| Crystal | Method | Remark | Hole barrier from the first layer into the second [eV] |
|---|---|---|---|
| Hg₀.₅₆₂₅Zn₀.₁₈₇₅Cd₀.₂₅Te/Mg₀.₆₈₇₅Zn₀.₃₁₂₅Te heterostructure on a (001) CdTe substrate | ML-HSE06+SOC | this method failed a lab check | 0.69 |
| Ge₀.₁₈₇₅Si₀.₈₁₂₅/Si₀.₅Ge₀.₃₇₅Sn₀.₁₂₅ heterostructure on a (001) Si substrate | ML-HSE06+SOC | this method failed a lab check | -0.63 |
| ZnTe/Al₀.₅Ga₀.₅As₀.₃₇₅Sb₀.₆₂₅ heterostructure on a (001) InP substrate | ML-HSE06+SOC | this method failed a lab check | -0.28 |
| In0.8125Al0.1875As0.875Sb0.125/In0.875Al0.125P on GaSb(001) | ML-HSE06+SOC | this method failed a lab check | 0.29 |
| Al₀.₉₃₇₅In₀.₀₆₂₅N/GaN heterostructure on a (0001) ZnO substrate | ML-HSE06+SOC | this method failed a lab check | -0.47 |
| In₀.₃₇₅Al₀.₄₃₇₅Ga₀.₁₈₇₅As₀.₃₁₂₅Sb₀.₆₈₇₅/GaSb heterostructure on a (001) InP substrate | ML-HSE06+SOC | this method failed a lab check | -0.33 |
| Ga₀.₈₇₅In₀.₁₂₅N/In₀.₁₂₅Al₀.₃₇₅Ga₀.₅N heterostructure on a (0001) ZnO substrate | ML-HSE06+SOC | this method failed a lab check | 0.21 |
| Al0.5Ga0.5N/In0.0625Al0.625Ga0.3125N on GaN(0001) | ML-HSE06+SOC | this method failed a lab check | 0.03 |
| GaSb₀.₆₂₅As₀.₃₇₅/GaAs heterostructure on a (110) GaAs₀.₅P₀.₅ substrate | ML-HSE06+SOC | this method failed a lab check | 0.86 |
| Al₀.₅₆₂₅Ga₀.₄₃₇₅As₀.₄₃₇₅P₀.₅₆₂₅/Hg₀.₅Mg₀.₅S₀.₈₇₅Te₀.₁₂₅ heterostructure on a (001) GaAs substrate | ML-HSE06+SOC | this method failed a lab check | 0.47 |
| In₀.₄₃₇₅Al₀.₅₆₂₅As₀.₈₁₂₅P₀.₁₈₇₅/MgS₀.₅Se₀.₁₈₇₅Te₀.₃₁₂₅ heterostructure on a (001) ZnSe substrate | ML-HSE06+SOC | this method failed a lab check | 0.75 |
| Zn₀.₈₁₂₅Cd₀.₁₈₇₅S₀.₁₈₇₅Se₀.₈₁₂₅/In₀.₃₁₂₅Al₀.₆₈₇₅As₀.₈₇₅Sb₀.₁₂₅ heterostructure on a (110) GaAs substrate | ML-HSE06+SOC | this method failed a lab check | -1.12 |
| In₀.₂₅Ga₀.₇₅As₀.₂₅Sb₀.₇₅/Al₀.₃₇₅In₀.₆₂₅As heterostructure on a (001) InAs substrate | ML-HSE06+SOC | this method failed a lab check | 0.60 |
| In₀.₈₁₂₅Ga₀.₁₈₇₅As₀.₁₈₇₅P₀.₈₁₂₅/In₀.₄₃₇₅Al₀.₁₂₅Ga₀.₄₃₇₅As₀.₅P₀.₅ heterostructure on a (001) InP substrate | ML-HSE06+SOC | this method failed a lab check | -0.15 |
| InP₀.₇₅As₀.₂₅/Al₀.₈₁₂₅Ga₀.₁₈₇₅As₀.₈₇₅Sb₀.₁₂₅ heterostructure on a (001) In₀.₂₅Al₀.₇₅As substrate | ML-HSE06+SOC | this method failed a lab check | 0.03 |
| GaSb/Al₀.₅Ga₀.₅As₀.₅Sb₀.₅ heterostructure on a (001) InP substrate | ML-HSE06+SOC | this method failed a lab check | 0.72 |